Calculated results with some random noise added

With approximate HSE06, we obtain for C on Al's site next to Zr on Al's site in alpha-Al2O3 [R-3c] (remark: C_Al–Zr_Al(0) has rearranged away from the named sites) an E$_{b}$ for neutral pair from neutral constituents (positive if bound) of 2.88 eV.
Calculations on a defect pair of a Ga-on-Si substitution and a Sc-on-Si substitution in 4H-SiC with approximate HSE06 yield a transition level ε(0/-1) measured from the VBM of 0.52 eV.